Values estimated by a neural network for known or invented materials.

With ML-r2SCAN, we obtain for Ti18Zn2GaCuPt2 (P-6m2) a longitudinal sound velocity v<sub>L</sub> of 5.54 km/s.
With ML-r2SCAN shifted to the HSE06 gap, we obtain for Ac2AsH3 (C2/m) a direct absorption edge (α = 1 μm⁻¹) of 1.99 eV.
With ML-r2SCAN+U, we obtain for SNiF6 (R-3m) a predicted bandgap volume deformation potential α<sub>V</sub> of -0.75 eV.
With ML-r2SCAN, we obtain for monoclinic Ta₆Cr₃TcB₁₂ (Pm) a ⟨ε<sub>2</sub>^inter⟩ (800–2500 nm) of 45.5.
Calculations on TmV<sub>3</sub>O<sub>9</sub> (C2/c, monoclinic) with ML-r2SCAN (remark: 4f levels left out) yield a predicted E<sub>g</sub>^dir of 3.11 eV.
Calculations on RbScBa<sub>2</sub>F<sub>8</sub> (P-1, triclinic) with ML-r2SCAN+U+rVV10 yield an E<sub>form</sub> (SOC) of -3.77 eV atom⁻¹.
With ML-r2SCAN, we obtain for tetragonal BaEuInSn₂ (I4̄m2) a N(E<sub>F</sub>) of 0.326 per eV per atom.
Calculations on copper germanium selenide (010)/orthorhombic cesium lead bromide (010) with ML-r2SCAN+rVV10 with HSE06 band edges yield a conduction band step from CsPbBr<sub>3</sub> to Cu<sub>2</sub>GeSe<sub>3</sub> of -0.61 eV.